Q: What does ML-DFT-r2SCAN give for Ba$_{3}$Ca$_{9}$Al$_{4}$Ga$_{4}$Sn$_{8}$ [P4/nmm]?
A: The mean sound speed is 2.87 km/s.

Task: estimate the ML-DFT-r2SCAN result for Lu$_{6}$Si$_{4}$O$_{17}$ [P2/c].
Answer: widest phonon gap 178 cm-1